The following values are all machine-learning estimates of the named functional's results, rather than calculations or measurements. Some random noise has been added.

If you need the interfacial segregation energy (energy at the preferred interface site, taking the semiconductor interior as zero) for an interface between TiPt3 and Si(111) containing Cr at an interstitial site (remark: an idealized interface), ML-predicted r2SCAN gives -1.57 eV.
Within the ML-predicted r2SCAN approximation, the interfacial segregation energy (energy at the preferred interface site, taking the semiconductor interior as zero) for a single In atom replacing Si at the buried interface of LaSn3-covered Si(001) (remark: an idealized interface) takes the value -1.78 eV.
Based on ML-predicted r2SCAN, the relaxed adhesion energy (work per area to split the interface, minimized over which surface keeps the impurity) for a layer of TiAl(101) on a substrate of Al-ended 211 MAX-type V2AlC(0001) with F at a dose of 1.2e15 cm^-2 sandwiched between them (remark: not checked against measurements) is estimated at about 0.48 J/m².
We consider a complex of an extra Au atom between lattice sites and interstitial B at nearest-neighbour separation in anatase TiO2, for which the ML-predicted HSE06 neutral-pair binding energy (positive when the pair is more stable than its separate neutral parts) is 1.4 eV.
